Machine-learning estimates, not calculations

ML-estimated HSE06 predicts that Nb on Hf's site next to Zr on Hf's site in monoclinic HfO2 has a binding energy in the neutral charge state of 0 eV. ML-HSE06 gives a nearest-neighbor pair of the O vacancy and Mo replacing a Zr atom in monoclinic ZrO2 a E_B (neutral) of 0.82 eV. ML-estimated HSE06 gives one Cu atom in an interstitial position directly beside an empty O lattice site in α-Al2O3 an energy lowering upon pairing, v_O(0) + Cu_i(-1) → v_O–Cu_i(-1) of 2.73 eV. surrogate HSE06 predicts that an extra Fe atom between lattice sites next to a single P atom replacing Si in diamond cubic Si [Fd-3m] (remark: shallow levels aren't counted) has a +2/+1 level, VBM-referenced of 0.28 eV. surrogate HSE06 gives Au on C's site next to interstitial Li in 4H-SiC (remark: shallow levels aren't counted) a position of the +1/0 level above the VBM of 1.01 eV. ML-predicted r2SCAN gives the -1 state of Lu_Mg bound to a nearest-neighbour Mg vacancy in MgO [Fm-3m] (rock-salt) a migration barrier of 3.03 eV. surrogate HSE06 predicts that the Be_i defect adjacent to Sn substituting for Ga in wurtzite GaN has a binding energy with the Fermi level at the conduction band's bottom of 0.06 eV.